ML-r²SCAN gives MgGaGeN3 (space group P21) a formation energy per atom of -0.71 eV/atom.
ML-HSE predicts that RbTlF₄ (space group C2/c) has an estimated energy gap of 4.63 eV.
ML-r²SCAN gives RbNaCoMnSe₃ (space group C2/c) a high-frequency dielectric constant ε∞ (r2SCAN) of 5.33.
ML-HSE06 with spin–orbit coupling predicts that the AlGaSb (12.5% Al)/In₀.₀₆₂₅Ga₀.₉₃₇₅As₀.₂₅Sb₀.₇₅ heterojunction on Al₀.₇₅Ga₀.₂₅Sb(001) (remark: this method failed a lab check) has a valence-band edge of Al₀.₁₂₅Ga₀.₈₇₅Sb above that of In₀.₀₆₂₅Ga₀.₉₃₇₅As₀.₂₅Sb₀.₇₅ of -0.04 eV.
ML-HSE predicts that the (110) face of Ca₆Si₁₃B₃₆C (space group P4̄) (from the bulk band edges) has an IP of 4.79 eV.
ML-r²SCAN gives a-Al₂O₃ with an IrZr metal gate, interfacial oxygen 4.5 nm⁻² (remark: a learned potential made the glass) a work of separation with slabs frozen at the interface geometry of 3.15 J/m².
ML-r²SCAN gives a-Al₂O₃ with a Bi₃Pd metal gate, interfacial oxygen 4.5 nm⁻² (remark: a learned potential made the glass; this method failed a lab check) an EWF of 5.08 eV.
an ML model of the study of adsorption in HSE06+D4 (starting from r²SCAN's structures) predicts that the (001) surface of Ge2TiN3 (space group I4/mmm) has a S* adsorption energy ΔE_ads (hybrid DFT, HSE06+D4) of -0.21 eV.
ML-r²SCAN+rVV10 with HSE06 band edges gives R-3m Bi(01-12) on Cmce FeSi2(110) (remark: this method failed a lab check) a φBn of 1.17 eV.
ML-r²SCAN gives a-Sr₀.₄₄La₀.₄₄Ta₀.₁₂O₁.₄ (remark: a learned potential made the glass) an εs of 19.7.
ML-r²SCAN+rVV10 gives amorphous silicon zirconium oxynitride (Zr/(Si+Zr) = 0.13, N/(N+O) = 0.5) (remark: a learned potential made the glass) a mass density of 3.12 g/cm³.
ML-r²SCAN gives a HfRu contact to Ga₂AsP(110) an areal energy density of the interface of 0.98 J/m².
ML-r²SCAN+rVV10 gives a-Ti₀.₄₇H₀.₅₃ (2.072 g/cm3) (remark: a learned potential made the glass) a Young's modulus E of 133 GPa.
ML-r²SCAN predicts that Be₃MgPo₄ (space group I4̄2m) has a compression modulus of 44.2 GPa.
ML-r²SCAN gives the (010) face of La₂CuAsS₅ (space group Cmc2₁) a specific surface energy of 0.43 J/m².
ML-r²SCAN gives Sr6MgSi7Ge4 (space group I4mm) a shear modulus of 30.7 GPa.
ML-r²SCAN+U gives MnCrCu₂P₂O₈ (space group P2) an estimated energy gap of 1.34 eV.
ML-r²SCAN+rVV10 with HSE06 band edges gives antisite Ge on the S sublattice in Eu₂GeS₄ (space group Ama2) (in the growth regime where the defect forms most readily) (remark: further charges may be stable) a defect formation energy E^f for a mid-gap Fermi level of 2.06 eV.
ML-r²SCAN gives LaTh₃BMoP₆O₂₇ (space group P1̄) a valence-band hole effective mass of 22.1 m₀.
ML-HSE predicts that U₂O₂IBr (space group P4mm) has an estimated energy gap of 1.82 eV.
ML-HSE predicts that Pt₃BiSbSe₂ (space group C2/m) has an estimated energy gap of 0.00 eV.
ML-r²SCAN predicts that Sc2TeSe2 (space group C2/m) has a compression modulus of 46.5 GPa.
ML-r²SCAN+rVV10 predicts that a single manganese impurity atom in C (space group P6₃/mmc) has a dissolution energy from the elemental solute of 5.04 eV.
ML-PBEsol+U predicts that FeRhTeO6 (space group P42nm) (remark: without LO-TO splitting) has a highest-frequency Γ mode without LO–TO splitting of 746 cm⁻¹.
ML-r²SCAN+rVV10 predicts that a-Al₀.₉₅W₀.₀₅O₁.₅₇ (remark: a learned potential made the glass) has an E_form of -3.15 eV/atom.
ML-r²SCAN gives the (112) surface of La3Te (space group Cmcm) a specific surface energy of 0.71 J/m².
ML-GGA-PBEsol predicts that V₃PSb (space group Cmcm) has a bulk resistivity at room temperature of 95 μΩ·cm.
ML-r²SCAN+rVV10 predicts that Mg₄MnTe₅ (space group I4̄) (remark: without LO-TO splitting) has a highest-frequency Γ mode without LO–TO splitting of 264 cm⁻¹.
ML-r²SCAN+rVV10 predicts that amorphous Ta65La24Si11 oxide (remark: a learned potential made the glass) has a mass density of 6.92 g/cm³.
ML-r²SCAN+rVV10 with HSE06 band edges gives a substitutional N impurity at the Rb site in RbDyS₂ (space group R3̄m) (remark: further charges may be stable; 4f levels left out) an ε(0/+1) − Ev of 0.84 eV.
ML-r²SCAN predicts that Na5LiO2Se (space group P4/mmm) (remark: without LO-TO splitting) has a highest-frequency Γ mode without LO–TO splitting of 624 cm⁻¹.
ML-r²SCAN predicts that a dilute Zn solute in Ta (space group Im-3m) has a dissolution energy from the elemental solute of 0.28 eV.